- Ir(111) on KCl(110) (rock salt structure): ML-r²SCAN+rVV10 (remark: this method failed a lab check) interfacial cleavage energy 0.5 J m⁻²
- Sr (001) on PtSi (111): ML-r²SCAN+rVV10 (remark: this method failed a lab check) interfacial cleavage energy 2.2 J m⁻²
- Nb (110) on Li₃PO₄ (010): ML-r²SCAN+rVV10 (remark: this method failed a lab check) interfacial cleavage energy 0.7 J m⁻²
- K (110) on Mo₂N (101): ML-r²SCAN+rVV10 (remark: this method failed a lab check) interfacial cleavage energy 1.0 J m⁻²